Within ML-r2SCAN, Na2Be2O3 (P21/c) is found to have an estimated band gap of 4.5 eV.